These calculated values have been blurred a little, so none is exact.

For the migration barrier for 3D diffusion for diffusion of the S(O)-V(O) complex in HfSiO4 (hafnium silicate) (I41/amd, zircon-type, charge state 0) (remark: At the highest saddle the closed shell isn't the lowest electronic state), the approximate r²SCAN value is 4.23 eV.
Density functional theory with approximate r²SCAN puts the highest transition-state energy among solute hops for diffusion of the Ag(Ir)-V(Ir) complex in Ir (iridium) (Fm-3m, fcc) at about 1.16 eV.
With exchange and correlation described by approximate r²SCAN+rVV10 with HSE06 band edges, the conduction band offset ΔEc (positive if lower in PtSe2) for WTeSe on PtSe2 is about -0.1 eV.
With the approximate r²SCAN functional, the Gibbs free energy of grain boundary segregation for Au with S in solid solution (600 K) works out to about -0.67 eV.
The approximate r²SCAN value of the dopant segregation energy (interface minus Si bulk) for interstitial Cu at the GaP/Si(001) interface (incorporated dose: 0.84x10^14 at/cm2) is about -0.01 eV.
Approximate r²SCAN+rVV10 with HSE06 band edges puts the valence band offset ΔEv (positive if lower in TeO2) for TeO2 on HfNBr (remark: this method failed a lab check: barrier for holes) at about -0.1 eV.
In approximate PBE0, the double donor level (2+/+) above Ev associated with a V(N) center in zinc-blende boron nitride (remark: v_N can rearrange into a lower defect) is 1.3 eV.
The table lists the approximate r²SCAN highest transition-state energy among solute hops for Zn migration by the vacancy mechanism in NiSi2 (Fm-3m, fluorite-type, on Ni's site, paired with a vacancy of Ni) (remark: In r2SCAN the search met a form with two or more host atoms on other elements' sites, 3.2 eV under the path's top) as 2.7 eV.
The table lists the approximate HSE06 with spin–orbit coupling conduction band offset ΔEc (positive if lower in Hg0.3125Mg0.6875S) for Hg0.3125Mg0.6875S/Cd0.125Mg0.875S on GaAs(001) as 0.79 eV.
This section concerns P63mc AlN(11-20) on Pca21 Bi2MoO6(120), whose valence band offset ΔEv (positive if lower in Bi2MoO6) in approximate r²SCAN+rVV10 with HSE06 band edges is 0.4 eV.
The predicted barrier height ΦBp for YbPd (110) [Pm-3m] on top of Cu3TaSe4 (110) [P-43m] (remark: this method failed a lab check: a barrier's change between two metals on one substrate), using approximate r²SCAN+rVV10 with HSE06 band edges, is about 2.31 eV.
Going by approximate HSE06, the double acceptor level (−/2−) below Ec for the V(Ga)–Sc(Ga) center in wurtzite gallium nitride (remark: Sc_Ga–v_Ga can rearrange into a lower defect) should be 1.1 eV.
